Estimated by a model fitted to DFT

According to ML-DFT (r2SCAN), migration of the fluorine interstitial in 3C-silicon carbide (space group F4̄3m) (charge state +1) has a migration barrier of 2.35 eV.
At the ML-predicted DFT (r2SCAN) level, migration of the zirconium interstitial in rhombohedral lithium tantalate (space group R3c) (charge state +4) shows a migration barrier of 3.32 eV.
At the ML-DFT (r2SCAN) level, vacancy-mediated tantalum diffusion on the boron sublattice in zinc-blende boron arsenide (space group F4̄3m) (charge state 0) shows a migration barrier of 3.78 eV.
At the surrogate hybrid DFT (HSE06) level, migration of the phosphorus interstitial in anatase titanium dioxide (space group I4₁/amd) (charge state +1) shows a migration barrier of 1.4 eV.
According to ML-estimated DFT (r2SCAN), migration of the arsenic interstitial in wurtzite zinc oxide (space group P6₃mc) (charge state +1) has a migration barrier of 0.94 eV.
At the surrogate DFT (r2SCAN) level, vacancy-mediated hafnium diffusion on the silicon sublattice in diamond-cubic silicon (space group Fd3̄m) (charge state -2) shows a migration barrier of 2.24 eV.
According to ML-estimated hybrid DFT (HSE06), migration of the cobalt interstitial in garnet YAG (space group Ia3̄d) (charge state +2) has a migration barrier of 0.72 eV.
According to ML-predicted DFT (r2SCAN), Re migration by the interstitial mechanism in Al2O3 (space group R-3c) (corundum, charge +3) has a migration barrier of 4.14 eV.
At the ML-estimated DFT (r2SCAN) level, vacancy-mediated boron diffusion on the nitrogen sublattice in rock-salt titanium nitride (space group Fm3̄m) shows a migration barrier of 3.95 eV.
According to ML-predicted DFT (r2SCAN), migration of the beryllium interstitial in zinc-blende aluminum arsenide (space group F4̄3m) (charge state +2) has a migration barrier of 0.7 eV.
At the surrogate DFT (r2SCAN) level, migration of the carbon interstitial in zinc-blende cadmium telluride (space group F4̄3m) (charge state +2) shows a migration barrier of 0.76 eV.
According to ML-predicted DFT (r2SCAN), migration of the boron interstitial in β-silicon nitride (space group P6₃/m) (charge state +3) has a migration barrier of 0.64 eV.
At the estimated DFT (r2SCAN) level, migration of the iron interstitial in monoclinic hafnium oxide (space group P2₁/c) (charge state +3) shows a migration barrier of 3.34 eV.
At the ML-predicted hybrid DFT (HSE06) level, migration of the ruthenium interstitial in zinc-blende boron nitride (space group F4̄3m) (charge state 0) shows a migration barrier of 1.98 eV.
According to ML-estimated DFT (r2SCAN), migration of the platinum interstitial in tetragonal zirconia (space group P4₂/nmc) (charge state 0) has a migration barrier of 1.44 eV.
According to ML-estimated DFT (r2SCAN), migration of the tin interstitial in rhombohedral lanthanum aluminate (space group R3̄c) (charge state +2) has a migration barrier of 1.57 eV.
At the ML-DFT (r2SCAN) level, migration of the gold interstitial in ordered ferroelectric HZO (space group Pc) (charge state +1) shows a migration barrier of 1.29 eV.
At the ML-estimated DFT (r2SCAN) level, vacancy-mediated platinum diffusion on the zirconium sublattice in rock-salt zirconium nitride (space group Fm3̄m) shows a migration barrier of 3.56 eV.
At the surrogate hybrid DFT (HSE06) level, Fe migration by the interstitial mechanism in WSe2 (space group P63/mmc) (bulk 2H, charge 0) shows a migration barrier of 1.03 eV.
At the ML-predicted DFT (r2SCAN) level, migration of the hafnium interstitial in wurtzite beryllium oxide (space group P6₃mc) (charge state 0) shows a migration barrier of 1.72 eV.
At the ML-estimated DFT (r2SCAN) level, vacancy-mediated phosphorus diffusion on the oxygen sublattice in bixbyite yttrium oxide (space group Ia3̄) (charge state +1) shows a migration barrier of 2.06 eV.
According to ML-estimated DFT (r2SCAN), migration of the chromium interstitial in ordered zinc-blende SiGe (space group F4̄3m) (charge state +2) has a migration barrier of 0.79 eV.
According to surrogate DFT (r2SCAN), migration of the nitrogen interstitial in zircon-type hafnium silicate (space group I4₁/amd) (charge state +1) has a migration barrier of 1.78 eV.
According to ML-DFT (r2SCAN), migration of the antimony interstitial in α-quartz germanium dioxide (space group P3₁21) (charge state +1) has a migration barrier of 0.89 eV.